formula, symmetry, system, theory, remark, result
Cs₁₉Rb₁₅Zn₇Bi₂P₁₄, "I4̄, no. 82", -, ML-r²SCAN+rVV10, -, electron effective mass along the c axis 0.42 m_0
Cs2CuEuCl6, Fm-3m, -, ML-r²SCAN+rVV10, -, spin polarisation P(EF) 99 %
BaAl₂Se₄, "P4/nbm, no. 125", -, ML-r²SCAN+rVV10, -, C13 17 GPa
Ca₃YSc₄, "P4/mmm, no. 123", -, ML-r²SCAN, -, resistivity–mean free path product along the worst axis 92 ×10⁻¹⁶ Ω m²
Y4MgPd2Ga, R-3m, -, ML-r²SCAN, -, interband imaginary permittivity ε″ at 3 eV 9.2
ScTi₂MnC₂Al₃, "Amm2, no. 38", -, ML-r²SCAN, -, imaginary dielectric function ε2(633 nm) 19.1
CsIrZnH₆, "P312, no. 149", -, ML-r²SCAN, -, frequency ω of the strongest infrared-active mode 1480 cm^-1
Pt₅AgGa₄, "P4/mmm, no. 123", -, ML-r²SCAN, -, Fermi-level density of states 0.267 per eV per atom
Ga₄Sb₃As, "I4̄2m, no. 121", "iron at the antimony position (Fe_Sb), at the chemical potential limit most favorable to the defect", ML-r²SCAN+rVV10 with HSE06 band edges, further charges may be stable, formation energy in the -1 charge state with the Fermi level at the valence band maximum 1.87 eV
LaTh₃MoAs₄N₃, "P2₁, no. 4", -, ML-r²SCAN shifted to the HSE06 gap, -, refractive index at 589 nm for light polarized along c 3.84
CuAg₁₂Sn₃₀Pt₂, "Pm, no. 6", -, ML-r²SCAN, -, avg. Im ε_inter for λ from 800 to 2500 nm 69.4
BaZn₂B₂SeO₈, "Pma2, no. 28", -, ML-r²SCAN, -, electron polaron effective mass 6.0 m_0